Machine-learning estimates, not calculations

At the ML-predicted r²SCAN+rVV10 level, Ir(001) on Sr-ended SrMoO3(001) (cubic perovskite structure) (remark: this method has passed no lab check, and failed one on pairs that react) shows a work of separation of 1.83 J/m².